Estimates, from a fitted model

Key facts about Fe4GeO7
• ML-estimated thermal conductivity κ: 4.52 W/(m K)

ML-estimated relative permittivity of SrIn2PtO3N2 is 14.5 at RT.

props['SrFe4P12']['ML-estimated κ_L'] = '15 W/(m K)'

For Hf3In10Ag3, the room-temperature ML-estimated elastic stiffness constant C12 is 67 GPa.